README: all listed values are machine-learned estimates of what the stated method would give and should not be cited as calculations or measurements. Some random noise has been added.

As for the Au(001)/MgGa2O4(001) (spinel structure) interface with B at 11.6 atoms per nm² (remark: not checked against measurements), the relaxed interfacial work of separation with ML-r2SCAN comes out at 0.64 J/m2.
Based on ML-r2SCAN, the interface segregation energy (lowest-energy interface site minus semiconductor bulk site) for Ga at a site normally held by Si at the SiGe(110) face beneath a layer of Co (remark: an idealized interface) is estimated at -0.7 eV.
Q: What is the ML-HSE06 incremental binding energy (separate cluster and interstitial minus the combined complex, all neutral) for an extra vanadium atom between lattice sites held at a vacancy with one C on neighbouring lattice sites in Si (Fd-3m)? A: about 4.10 eV.
ML-r2SCAN | the Ti_i defect at an interface site in the amorphous Ta0.6Si0.4O2.3/Si(001) stack (remark: an idealized interface; a learned potential made the glass) | best-site segregation energy (interface minus semiconductor interior) | about -1.29 eV
Our ML-r2SCAN+rVV10 estimate of the work of adhesion (energy per area to part the interface into relaxed surfaces, leaving the impurity where the energy is lower) for Mo(110) deposited over a sheet density of 1.1e15 H atoms per cm² on Ti-ended PbTiO3(100) (tetragonal perovskite structure) (remark: this method failed a lab check: a work of adhesion's change between two substrates) is 0.7 J/m2.
